Estimates, from a fitted model

# ML-estimated formation enthalpy [eV per atom]; ML-estimated tensile modulus [GPa]; ML-estimated bulk modulus [GPa]; ML-estimated highest phonon frequency [cm⁻¹]; ML-estimated rigidity modulus [gigapascals]
Ce3 Ga11 | -0.53, 110, 79, 240, 43.0
As17 Li2 Mg2 Ta9 | -0.52, 119, 111, 370, 46.9
Se2C2 (Immm) | 0.66, 9.9, 6.5, 1200, 3.99
Ge3 Ir2 | -0.35, 180, 166, 280, 69
Pt2MnAl | -0.78, 163, 192, 270, 63
O4 Pb2 Sc1 (Fd-3m) | -2.1, 78, 71, 630, 30.3
Cs3 Li1 Mo2 O8 (P-3m1) | -2.3, 30.1, 24.1, 930, 11.8
Cu17 Sn4 | -0.03, 125, 119, 230, 44.3